Properties predicted by machine learning for real and hypothetical materials.

Ni on Cu's site in K3CuTe2 (R-3c) was studied in ML-r2SCAN, against HSE06's band edges, where its trap depth of the deepest defect level, relative to the nearest band edge equals 0.79 eV. Fe at an interstitial site in Sb₁₆Se₂₁S₃ (P1̄) was studied in ML-r2SCAN+rVV10, against HSE06's band edges, where its trap depth of the deepest defect level, relative to the nearest band edge equals 0.60 eV.